AlIn7Mo4O20 (Cc) by ML-r2SCAN+U -> K0 183 GPa
orthorhombic C1 Te3 Zr5 (Pnma), carbon vacancy (V_C) diffusion, path: the easiest by ML-r2SCAN on a learned potential's paths -> activation barrier for hopping 2.6 eV
amorphous Se65As30Ge5 by ML-r2SCAN+rVV10 (remark: a learned potential made the glass) -> mass per unit volume 4.3 g/cm³
Sc2V2Rh2W2O17 (Cmcm), (130) surface by ML-DFT (r2SCAN) -> ionization energy 6.1 eV
hexagonal Cu1 La1 Zn4(10-10) slab (P-6m2) by ML-DFT (r2SCAN) -> hydrogen adsorption energy calculated with the r²SCAN functional -0.7 eV
monoclinic B6 Br1 H7 N2 O3 Pb1(100) slab (P2_1/c), from the bulk band edges by ML-hybrid DFT (HSE06) -> ionization energy 7.0 eV
C2/m Pt3Si(11-1) on R-3 ZnPtF6(01-12) by ML-r2SCAN+rVV10 (remark: this method failed a lab check) -> interfacial work of separation 1.0 J m⁻²
Cmcm Fe3Al2Si4(001) on P-421m AgYTe2(100) by ML-r2SCAN+rVV10 with HSE06 band edges (remark: this method failed a lab check) -> Schottky barrier to the conduction band 1.0 eV
rhombohedral Bi2 In1 Sc1 (R-3m) by ML-r2SCAN+rVV10 -> Drude plasma frequency 4.2 eV
tetragonal Ga2 Ir6 Rh7 Si2 (I4mm), Ga_Ir–Ir_Ga double antisite, charge: 0 by ML-DFT (r2SCAN) -> E_f (close antisite pair) 0.2 eV
cubic Cu7 Ga16 Ni6(100) slab (Fm-3m) by ML-DFT-PBEsol -> workfunction 4.5 eV
I-4 Cu2ZnGeTe4(001) on top of R-3m B13C2(0001) by ML-r2SCAN+rVV10 (remark: this method failed a lab check) -> interfacial work of separation 2.1 J m⁻²